Properties predicted by machine learning for known or invented materials (not calculations):

compound; space group; method; result
BaHfMnV2O8; Cmc21; ML-r²SCAN+U and HSE06; lattice contribution to the static dielectric constant 16.0
CoCuPdGa; P4mm; ML-r2SCAN; reflectance at 450 nm 50.3 %
ScCuZn11; C2/m; ML-r2SCAN; CIELAB lightness L* 81.4
BaIn2Sn8; C2/m; ML-r2SCAN; mean atomic volume 30.9 A^3/atom
Rb2BaSrP2; P1; ML-HSE06; birefringence Δn 0.094
Ca4Al2Ni9; C2/c; ML-r2SCAN; ωp,min 2.04 eV
ScHf4S8; R-3m; ML-r2SCAN; reflectance at 633 nm 12.8 %
film of Y4C5 (010) on BP (111)B; -; ML-r²SCAN+rVV10; interface dipole (ID) -2.41 eV